Machine-learning estimates, not calculations

Formula & Theory & Remark & Work of separation [J m⁻²] \\
\hline
Na$_{2}$S(111) (Fm$\bar{3}$m) covered by Ca(100) (Fm$\bar{3}$m) & estimated r2SCAN+rVV10 & this method failed a lab check: work of separation & 0.43 \\
HfSi$_{2}$(021) (Cmcm) covered by MoP(10$\bar{1}$1) (P$\bar{6}$m2) & estimated r2SCAN+rVV10 & - & 3.03 \\
MoS$_{2}$(0001) (P6$_{3}$/mmc) covered by CaSnO$_{3}$(0001) (R$\bar{3}$) & estimated r2SCAN+rVV10 & - & 0.46 \\
Ir$_{2}$P(100) (Fm$\bar{3}$m) covered by NbAu$_{2}$(11$\bar{2}$0) (P6/mmm) & estimated r2SCAN+rVV10 & - & 5.21 \\
BN(110) (F$\bar{4}$3m) covered by MoP(10$\bar{1}$1) (P$\bar{6}$m2) & estimated r2SCAN+rVV10 & this method failed a lab check: work of separation & 1.72 \\
BaS$_{3}$(100) (P$\bar{4}$2$_{1}$m) covered by Mo$_{2}$C(101) (Pbcn) & estimated r2SCAN+rVV10 & this method failed a lab check: work of separation & 2.49 \\
Cu$_{2}$SiSe$_{3}$(010) (Cc) covered by LiTl(100) (Pm$\bar{3}$m) & estimated r2SCAN+rVV10 & this method failed a lab check: work of separation & 1.29 \\
NiSb$_{2}$(010) (Pnnm) covered by Ni$_{3}$B(001) (Pnma) & estimated r2SCAN+rVV10 & - & 2.87 \\
AgAlTe$_{2}$(110) (I$\bar{4}$2d) covered by Ag(100) (Fm$\bar{3}$m) & estimated r2SCAN+rVV10 & this method failed a lab check: work of separation & 0.93 \\
NdGa$_{2}$(10$\bar{1}$2) (P6/mmm) covered by PdHg(110) (P4/mmm) & estimated r2SCAN+rVV10 & - & 2.15 \\
Pm-3n W(100) on I4/mcm Zr2Ni(101) & estimated r2SCAN+rVV10 & - & 4.84 \\
SrNbO$_{3}$(100) (Pnma) covered by Pd$_{2}$B(010) (Pnnm) & estimated r2SCAN+rVV10 & - & 2.21 \\
PtAl(100) (P2$_{1}$3) covered by W$_{2}$C(111) (Pbcn) & estimated r2SCAN+rVV10 & - & 3.42 \\
PbTiO$_{3}$(100) (P4mm) covered by Al$_{2}$O$_{3}$(100) (C2/m) & estimated r2SCAN+rVV10 & - & 1.95 \\
P63/mcm Nb5N6(10-10) on Fm-3m Yb(100) & estimated r2SCAN+rVV10 & - & 3.01 \\
P63/mmc Hf2S(10-12) on I41md TaP(001) & estimated r2SCAN+rVV10 & - & 4.72 \\
NbAs(001) (I4$_{1}$md) covered by V$_{3}$Sb(100) (Pm$\bar{3}$n) & estimated r2SCAN+rVV10 & - & 4.95 \\
MoC(11$\bar{2}$0) (P$\bar{6}$m2) covered by RuB$_{2}$(110) (Pmmn) & estimated r2SCAN+rVV10 & - & 4.33 \\
Ir(111)/SnO$_{2}$(101) & estimated r2SCAN+rVV10 & this method failed a lab check: a work of adhesion's change between two substrates & 2.04 \\
ZrO$_{2}$(110) (Fm$\bar{3}$m) covered by ZrH$_{2}$(101) (I4/mmm) & estimated r2SCAN+rVV10 & this method failed a lab check: work of separation & 1.49 \\
LaNbO$_{4}$(110) (C2/c) covered by LaZn$_{5}$(10$\bar{1}$0) (P6/mmm) & estimated r2SCAN+rVV10 & this method failed a lab check: work of separation & 1.02 \\
Al$_{3}$Sc(111)/V-ended SrVO$_{3}$(001) & estimated r2SCAN+rVV10 & this method has passed no lab check, and failed one on pairs that react & 1.94 \\
Ti$_{3}$Ge(101) (I$\bar{4}$) covered by Sc$_{2}$C(10$\bar{1}$0) (P$\bar{3}$m1) & estimated r2SCAN+rVV10 & - & 2.95 \\
P63/mcm Ti5Si3(10-10) on P63/mmc AlTi4N3(0001) & estimated r2SCAN+rVV10 & - & 4.71 \\
BaAg$_{5}$(11$\bar{2}$1) (P6/mmm) covered by V$_{6}$Si$_{5}$(010) (Ibam) & estimated r2SCAN+rVV10 & - & 2 \\
Na(110)/TiSi-ended Ti$_{5}$Si$_{3}$(0001) & estimated r2SCAN+rVV10 & this method has passed no lab check, and failed one on pairs that react & 1.21 \\
Pnma BaI2(001) on P42/mnm MgF2(101) & estimated r2SCAN+rVV10 & - & 0.46 \\
PdCoO$_{2}$(01$\bar{1}$5) (R$\bar{3}$m) covered by NbSe$_{3}$(001) (P2$_{1}$/m) & estimated r2SCAN+rVV10 & - & 1.46 \\
AgCuS(010) (Cmcm) covered by ZnAl$_{2}$O$_{4}$(100) (Fd$\bar{3}$m) & estimated r2SCAN+rVV10 & - & 1.53 \\
Fm-3m InTe(100) on Im-3m Cr(100) & estimated r2SCAN+rVV10 & - & 1.68 \\
Immm V3B4(110) on Pn-3m SiC2N4(100) & estimated r2SCAN+rVV10 & this method failed a lab check: work of separation & 1.72 \\
Ce(001)/LiGaO$_{2}$(100) & estimated r2SCAN+rVV10 & this method failed a lab check: a work of adhesion's change between two substrates & 2.4 \\